Formula & Method & Interface dipole barrier [eV] \\
\hline
P-3m1 NiTe2(0001) on Imma Zn2SnO4(010) [spinel (110)] & ML-r2SCAN+rVV10 & -0.31 \\
4H SiC(11-20)/hexagonal MoSe2(0001) stack, fit 2 & ML-r2SCAN+rVV10 & 0.42 \\
tetragonal SrTiN2(001)/TiO2(110) (P4_2/mnm) stack & ML-r2SCAN+rVV10 & -2.58 \\
Fm-3m Co2FeAl(100) on I4/mmm Bi2O2Se(101) & ML-r2SCAN+rVV10 & 0.77 \\
monoclinic CuAl(11-2)/monoclinic VS4(11-1) stack & ML-r2SCAN+rVV10 & -0.07 \\
P63/mmc Zr(0001) on P-3m1 CaZn2P2(0001) & ML-r2SCAN+rVV10 & 0.49 \\
rhombohedral Ti8C5(01-12)/rhombohedral Sb2Te3(0001) stack & ML-r2SCAN+rVV10 & -0.65 \\
tetragonal TaAs(103)/cubic Ge(100) stack, fit 2 & ML-r2SCAN+rVV10 & 0.28 \\
rhombohedral MoS2(0001)/tetragonal CaMoO4(001) stack & ML-r2SCAN+rVV10 & -0.01 \\
tetragonal SrGa4(112)/monoclinic BiO2(100) stack & ML-r2SCAN+rVV10 & -0.73 \\
Pnma SrY2O4(001) on Pbam PbZrO3(100) & ML-r2SCAN+rVV10 & -0.60 \\
tetragonal Sr2TiO4(110)/orthorhombic AlInN2(010) [wurtzite (10-10)] stack & ML-r2SCAN+rVV10 & -0.75 \\
I4/mmm MoSi2(001) on P-4m2 HgCdTe2(001) [zincblende (100)] & ML-r2SCAN+rVV10 & 0.29 \\
Im-3m V(110) on Pmn21 Cu2CdSiS4(110) & ML-r2SCAN+rVV10 & 0.71 \\
P63/mmc GaSe(0001) on R-3m B(10-11) & ML-r2SCAN+rVV10 & -0.61 \\
trigonal CaCd2As2(0001)/4H SiC(10-10) stack, fit 2 & ML-r2SCAN+rVV10 & -1.08 \\
hexagonal TaB2(10-12)/rock-salt KF(100) stack & ML-r2SCAN+rVV10 & 3.37 \\
rhombohedral KLuS2(10-11)/cubic Si(110) stack, fit 3 & ML-r2SCAN+rVV10 & -2.21 \\
hexagonal ZnO(10-10)/cubic Si(110) stack, fit 3 & ML-r2SCAN+rVV10 & -0.56 \\
orthorhombic BaCO3(001)/monoclinic Ta2O5(100) stack & ML-r2SCAN+rVV10 & -2.33 \\
orthorhombic Si2N2O(110)/hexagonal BaAgP(10-10) stack & ML-r2SCAN+rVV10 & 1.20 \\
hexagonal NaO(10-10)/β-ZrMo2O8(001) stack & ML-r2SCAN+rVV10 & -2.52 \\
hexagonal WC(10-11)/palmierite-type Ba3P2O8(0001) stack, fit 2 & ML-r2SCAN+rVV10 & 3.88 \\
SiO2(110) (I-42d)/λ-NdBO3(101) stack & ML-r2SCAN+rVV10 & 3.70 \\